Estimated by a model fitted to DFT

ML-estimated r²SCAN+rVV10 gives Co₂MnAl(110) (Fm-3m) with an Ag(110) (Fm-3m) overlayer a work of separation of 2.7 J/m².
ML-estimated r²SCAN+rVV10 gives P42/mnm CoGa3(001) on F-43m TiNiSn(110) (remark: this method failed a lab check: work of separation) a work of separation of 2.9 J/m².
ML-estimated r²SCAN+rVV10 predicts that La₂Si₂O₇(011) (P2₁/c) with an AuZn(110) (Pm-3m) overlayer (remark: this method failed a lab check: work of separation) has a work of separation of 0.8 J/m².
ML-estimated r²SCAN+rVV10 predicts that FeSe₂(010) (Pnnm) with a NbP(001) (I4₁md) overlayer (remark: this method failed a lab check: work of separation) has a work of separation of 2.6 J/m².
ML-estimated r²SCAN+rVV10 predicts that KNdS₂(0001) (R-3m) with a TiN(100) (Fm-3m) overlayer (remark: this method failed a lab check: work of separation) has a work of separation of 0.2 J/m².
ML-estimated r²SCAN+rVV10 predicts that HfGeO₄(112) (I4₁/a) with an OsAl₂(101) (I4/mmm) overlayer has a work of separation of 2.3 J/m².
ML-estimated r²SCAN+rVV10 predicts that Pm-3m ScPd3(111) on Fm-3m DyH2(111) has a work of separation of 2.4 J/m².
ML-estimated r²SCAN+rVV10 gives CuCl(110) (F-43m) with a MgGeP₂(100) (I-42d) overlayer a work of separation of 1 J/m².
ML-estimated r²SCAN+rVV10 predicts that Ta₄AlC₃(0001) (P6₃/mmc) with an YRh₂(110) (Fd-3m) overlayer has a work of separation of 4.6 J/m².
ML-estimated r²SCAN+rVV10 gives AuSn(0001) (P6₃/mmc) with a Ba₃SnO(100) (Pm-3m) overlayer a work of separation of 2.1 J/m².
ML-estimated r²SCAN+rVV10 gives MgI₂(0001) (P-3m1) with an Er(0001) (P6₃/mmc) overlayer (remark: this method failed a lab check: work of separation) a work of separation of 0.5 J/m².
ML-estimated r²SCAN+rVV10 gives GaSb(110) (F-43m) with a LuPO₄(100) (I4₁/amd) overlayer a work of separation of 0.6 J/m².
ML-estimated r²SCAN+rVV10 predicts that ZnIn₂Te₄(100) (I-4) with a Pt(100) (Fm-3m) overlayer (remark: this method failed a lab check: work of separation) has a work of separation of 2.3 J/m².
ML-estimated r²SCAN+rVV10 gives Cr₃C(001) (Pnma) with a Ni₂B(101) (I4/mcm) overlayer a work of separation of 5.3 J/m².
ML-estimated r²SCAN+rVV10 gives ScPtSb(110) (F-43m) with a PtO₂(100) (Pnnm) overlayer a work of separation of 3.6 J/m².
ML-estimated r²SCAN+rVV10 predicts that WSi₂(001) (I4/mmm) with a V(110) (Im-3m) overlayer has a work of separation of 4.8 J/m².
ML-estimated r²SCAN+rVV10 gives CaWO₄(101) (I4₁/a) with a Si(111) (Fd-3m) overlayer a work of separation of 1 J/m².
ML-estimated r²SCAN+rVV10 predicts that Pd₄Se(001) (P-42₁c) with a ZrGe(110) (Pnma) overlayer has a work of separation of 3.5 J/m².
ML-estimated r²SCAN+rVV10 gives Pmmn Cu3Al(021) on P4/mmm BaNb4O6(001) a work of separation of 1.6 J/m².
ML-estimated r²SCAN+rVV10 predicts that InGaN₂(010) (Pmc2₁) [wurtzite (10-10)] with a SrMoO₄(101) (I4₁/a) overlayer has a work of separation of 0.9 J/m².
ML-estimated r²SCAN+rVV10 predicts that Pd₂Si(10-10) (P-62m) with a NbTe₄(100) (P4/mcc) overlayer has a work of separation of 1.3 J/m².
ML-estimated r²SCAN+rVV10 predicts that TiRe(100) (Pm-3m) with a Ta(100) (Im-3m) overlayer has a work of separation of 5.7 J/m².
ML-estimated r²SCAN+rVV10 predicts that MgAl₂O₄(100) (Fd-3m) with a Sr₂Ta₂O₇(010) (Cmcm) overlayer has a work of separation of 1.1 J/m².
ML-estimated r²SCAN+rVV10 predicts that SrPd₅(10-10) (P6/mmm) with a LiZn(100) (Fd-3m) overlayer has a work of separation of 3.2 J/m².